Na3VO4 (Pmn21), (010) surface; ML-r2SCAN meta-GGA; ionization potential 5.13 eV
F-43m InP(110) on Pbcn Rh2O3(001); ML-r2SCAN+rVV10 (remark: this method failed a lab check); work of separation 1.95 J/m²